Neural-network predictions for possibly hypothetical materials (not calculations)

- Au5Sn on β-Ga2O3(-201): ML-r2SCAN with HSE06 band edges (remark: this method failed a lab check) electron Schottky barrier 0.76 eV
- Ga2AsP(001) contacted by Hf5Sn3: ML-r2SCAN with HSE06 band edges (remark: this method failed a lab check) electron Schottky barrier 0.99 eV
- Si(110) contacted by Ti2AlC, with interfacial Au: ML-r2SCAN with HSE06 band edges (remark: this method failed a lab check) electron Schottky barrier 0.42 eV
- α-Ga2O3(11-20) contacted by ScGa2: ML-r2SCAN with HSE06 band edges (remark: this method failed a lab check) electron Schottky barrier 0.40 eV
- InAlP2(110) contacted by ScPd: ML-r2SCAN with HSE06 band edges (remark: this method failed a lab check) electron Schottky barrier 0.88 eV
- Ge(110) contacted by PdBi2: ML-r2SCAN with HSE06 band edges (remark: this method failed a lab check) electron Schottky barrier 0.63 eV
- diamond(110) contacted by HfSi: ML-r2SCAN with HSE06 band edges (remark: this method failed a lab check) electron Schottky barrier 4.31 eV
- NiAl on AlGaAs2(001): ML-r2SCAN with HSE06 band edges (remark: this method failed a lab check) electron Schottky barrier 0.87 eV
- GaN(000-1) contacted by Ni2Si: ML-r2SCAN with HSE06 band edges (remark: this method failed a lab check) electron Schottky barrier 0.82 eV
- GaAs(110) contacted by W2B: ML-r2SCAN with HSE06 band edges (remark: this method failed a lab check) electron Schottky barrier 0.43 eV
- GaN(10-10) contacted by Lu: ML-r2SCAN with HSE06 band edges (remark: this method failed a lab check) electron Schottky barrier 0.67 eV
- AlGaN2(0001) contacted by Hf2Au: ML-r2SCAN with HSE06 band edges (remark: this method failed a lab check) electron Schottky barrier 1.42 eV
- H-terminated diamond(111) contacted by YCu5: ML-r2SCAN with HSE06 band edges (remark: this method failed a lab check) electron Schottky barrier 3.82 eV
- YB12 on ZnO(0001): ML-r2SCAN with HSE06 band edges (remark: this method failed a lab check) electron Schottky barrier -0.73 eV
- 3C-SiC(100) contacted by Ca2In: ML-r2SCAN with HSE06 band edges (remark: this method failed a lab check) electron Schottky barrier 0.48 eV
- GaAs(100) contacted by ZrNi: ML-r2SCAN with HSE06 band edges (remark: this method failed a lab check) electron Schottky barrier 0.50 eV
- AlN(10-10) contacted by Au3Cu: ML-r2SCAN with HSE06 band edges (remark: this method failed a lab check) electron Schottky barrier 3.20 eV
- c-BN(001) contacted by ZrPd3: ML-r2SCAN with HSE06 band edges (remark: this method failed a lab check) electron Schottky barrier 3.41 eV
- SiGe(100) contacted by Mo2N: ML-r2SCAN with HSE06 band edges (remark: this method failed a lab check) electron Schottky barrier 0.75 eV
- PtSn4 on AlN(0001): ML-r2SCAN with HSE06 band edges (remark: this method failed a lab check) electron Schottky barrier 2.49 eV
- YGe on SiGe(110): ML-r2SCAN with HSE06 band edges (remark: this method failed a lab check) electron Schottky barrier 0.70 eV
- CuSe2 on SiGe(001): ML-r2SCAN with HSE06 band edges (remark: this method failed a lab check) electron Schottky barrier 0.48 eV
- 4H-SiC(000-1) contacted by ZrMo2: ML-r2SCAN with HSE06 band edges (remark: this method failed a lab check) electron Schottky barrier 1.63 eV
- Si(100) contacted by TiRh3, with interfacial Se: ML-r2SCAN with HSE06 band edges (remark: this method failed a lab check) electron Schottky barrier 0.49 eV
- Ti2N on Ge(001): ML-r2SCAN with HSE06 band edges (remark: this method failed a lab check) electron Schottky barrier 0.54 eV
- O-terminated diamond(100) contacted by W5Si3: ML-r2SCAN with HSE06 band edges (remark: this method failed a lab check) electron Schottky barrier 3.08 eV
- V3B2 on ZnTe(110): ML-r2SCAN with HSE06 band edges (remark: this method failed a lab check) electron Schottky barrier 0.85 eV
- ZnTe(001) contacted by NbZn3: ML-r2SCAN with HSE06 band edges (remark: this method failed a lab check) electron Schottky barrier 1.31 eV
- CdSe(0001) contacted by YRh5: ML-r2SCAN with HSE06 band edges (remark: this method failed a lab check) electron Schottky barrier -0.44 eV
- AlGaN2(10-10) contacted by ScIr: ML-r2SCAN with HSE06 band edges (remark: this method failed a lab check) electron Schottky barrier 1.49 eV
- GaN(0001) contacted by MoNi3: ML-r2SCAN with HSE06 band edges (remark: this method failed a lab check) electron Schottky barrier 1.01 eV
- ZnS(110) contacted by AuIn2: ML-r2SCAN with HSE06 band edges (remark: this method failed a lab check) electron Schottky barrier 1.54 eV